Output of a DFT surrogate for materials that may not exist (not first-principles results):

ML-hybrid DFT (HSE06) run on KVS2O8(0001) slab (space group R-3), from the bulk band edges finished: electron affinity = 2.32 eV
ML-DFT (r2SCAN) run on SrZn5Ga2 (space group Immm) finished: resistivity times mean free path = 15.0 ×10⁻¹⁶ Ω m²